Surrogate-model predictions

HfZrO₄ (Pc, No. 7), Fe interstitial defect neighboring Ti replacing Hf (Feᵢ–Ti_Hf), an ordered alloy by ML-predicted HSE06 hybrid DFT => binding energy Eb (energy released on pairing) for neutral pair from neutral constituents 0.64 eV
4H-SiC (P63mc), Be on C's site next to interstitial Cr by ML-estimated HSE06 hybrid DFT (remark: shallow levels aren't counted) => (0/-1) level relative to the valence band maximum 2.36 eV
InGaZnO₄ (P2/m, No. 10), Y replacing Zn neighboring W replacing In (Y_Zn–W_In), an ordered alloy by surrogate HSE06 hybrid DFT (remark: shallow levels aren't counted) => (+4/+3) level relative to the valence band maximum 1.81 eV
diamond-cubic Ge (Fd3̄m, No. 227), interstitial C diffusion, q=-2 by surrogate r2SCAN meta-GGA => migration barrier 0.62 eV
zinc-blende InP (F-43m), F on P's site next to Ge on In's site by ML-predicted HSE06 hybrid DFT => binding energy Eb (energy released on pairing) for F_P (q = 0) + Ge_In (q = +1) + 2 e⁻ → (F_P-Ge_In) (q = -1) 0.89 eV
zinc-blende ZnSe (F4̄3m, No. 216), F interstitial defect neighboring C replacing Se (Fᵢ–C_Se) by ML-HSE06 hybrid DFT (remark: shallow levels aren't counted) => (+1/-1) level relative to the valence band maximum 0.68 eV
alpha-quartz SiO₂ (P3₂21, No. 154), K interstitial defect neighboring a Si monovacancy (Kᵢ–V_Si) by estimated HSE06 hybrid DFT (remark: shallow levels aren't counted) => (+1/0) level relative to the valence band maximum 2.05 eV
BN (F-43m), Ge migration by the interstitial mechanism, zinc-blende, charge 0 by ML-estimated r2SCAN meta-GGA => migration barrier 1.91 eV
wurtzite GaN (P63mc), Ag on Ga's site next to Mn on Ga's site by ML-predicted HSE06 hybrid DFT (remark: shallow levels aren't counted) => (-1/-2) level relative to the valence band maximum 1.93 eV
ceria (CeO₂) (Fm3̄m, No. 225), Si replacing Ce neighboring Si replacing Ce (Si_Ce–Si_Ce) by ML-estimated HSE06 hybrid DFT => binding energy Eb (energy released on pairing) for Si_Ce (q = 0) + Si_Ce (q = +1) → (Si_Ce-Si_Ce) (q = +1) 0.53 eV
anatase TiO₂ (I4₁/amd, No. 141), interstitial Ni diffusion, q=+1 by ML-estimated HSE06 hybrid DFT => migration barrier 0.64 eV
2H-MoS₂, N interstitial defect neighboring Be replacing Mo (Nᵢ–Be_Mo) by ML-HSE06 hybrid DFT => binding energy Eb (energy released on pairing) for neutral pair from neutral constituents 2.12 eV
ZrO2 (P21/c), Cr migration by the interstitial mechanism, monoclinic, charge +2 by estimated r2SCAN meta-GGA => migration barrier 2.57 eV
rutile GeO₂ (P4₂/mnm, No. 136), Ti replacing Ge neighboring C replacing O (Ti_Ge–C_O) by ML-estimated HSE06 hybrid DFT => binding energy Eb (energy released on pairing) for C_O (q = -1) + Ti_Ge (q = 0) → (C_O-Ti_Ge) (q = -1) -0.35 eV
m-HfO₂, N interstitial defect neighboring La replacing Hf (Nᵢ–La_Hf) by ML-estimated HSE06 hybrid DFT => binding energy Eb (energy released on pairing) for La_Hf (q = 0) + Nᵢ (q = +3) → (La_Hf-Nᵢ) (q = +3) 0.79 eV
β-Si₃N₄, In replacing Si neighboring B replacing Si (In_Si–B_Si) by ML-HSE06 hybrid DFT => binding energy Eb (energy released on pairing) for B_Si (q = 0) + In_Si (q = 0) → (B_Si-In_Si) (q = 0) 0.9 eV
β-Ga₂O₃ (C2/m, No. 12), interstitial Al diffusion, q=+1 by surrogate r2SCAN meta-GGA => migration barrier 1.33 eV
zinc-blende AlAs (F4̄3m, No. 216), interstitial Sn diffusion, q=0 by ML-predicted r2SCAN meta-GGA => migration barrier 1.06 eV
GaAs (F-43m), P migration by the interstitial mechanism, zinc-blende, charge 0 by surrogate r2SCAN meta-GGA => migration barrier 0.73 eV
In2O3 (Ia-3), Cl migration by the interstitial mechanism, bixbyite, charge +3 by ML-r2SCAN meta-GGA => migration barrier 1.71 eV
zircon-type HfSiO₄, Cu interstitial defect neighboring Re replacing Hf (Cuᵢ–Re_Hf) by estimated HSE06 hybrid DFT => binding energy Eb (energy released on pairing) for Re_Hf (q = -2) + Cuᵢ (q = -1) → (Re_Hf-Cuᵢ) (q = -3) 1.63 eV
zinc-blende GaSb (F4̄3m, No. 216), interstitial Hf diffusion, q=0 by ML-estimated r2SCAN meta-GGA => migration barrier 1.42 eV
zinc-blende GaP (F4̄3m, No. 216), vacancy-assisted diffusion of substitutional La on Ga sites, q=-3 by estimated HSE06 hybrid DFT => migration barrier 2.5 eV
zinc-blende SiGe, P replacing Ge neighboring O replacing Si (P_Ge–O_Si), an ordered alloy by ML-estimated HSE06 hybrid DFT => binding energy Eb (energy released on pairing) for neutral pair from neutral constituents 1.43 eV
2H-WS2 (P63/mmc), Hf on W's site next to interstitial H by ML-predicted HSE06 hybrid DFT => binding energy Eb (energy released on pairing) for EF = Ev + Eg/2 1.5 eV
theta-Al₂O₃, F replacing O neighboring Ag replacing Al (F_O–Ag_Al) by surrogate HSE06 hybrid DFT => binding energy Eb (energy released on pairing) for EF = Ev + Eg/2 1.95 eV
CdTe (F-43m), Nb migration by the interstitial mechanism, zinc-blende, charge +4 by estimated r2SCAN meta-GGA => migration barrier 1.4 eV
cubic Sc₂O₃, Na interstitial defect neighboring Si replacing O (Naᵢ–Si_O) by estimated HSE06 hybrid DFT => binding energy Eb (energy released on pairing) for Si_O (q = 0) + Naᵢ (q = +1) → (Si_O-Naᵢ) (q = +1) 0.4 eV
cubic Y2O3 (Ia-3), Fe on Y's site next to a vacancy of O by surrogate HSE06 hybrid DFT => binding energy Eb (energy released on pairing) for Fe_Y (q = 0) + V_O (q = +1) → (Fe_Y-V_O) (q = +1) 1.27 eV
diamond (C), substitutional Ga atom neighboring a substitutional Al atom (Ga_C–Al_C) by ML-predicted HSE06 hybrid DFT => binding energy Eb (energy released on pairing) for Al_C (q = -1) + Ga_C (q = 0) → (Al_C-Ga_C) (q = -1) 0.19 eV
fluorite CaF₂, H interstitial defect neighboring Mg replacing Ca (Hᵢ–Mg_Ca) by ML-predicted HSE06 hybrid DFT => binding energy Eb (energy released on pairing) for Mg_Ca (q = 0) + Hᵢ (q = -1) → (Mg_Ca-Hᵢ) (q = -1) 0.41 eV
ZnO (P63mc), Ag migration by the interstitial mechanism, wurtzite, charge +2 by surrogate HSE06 hybrid DFT => migration barrier 0.62 eV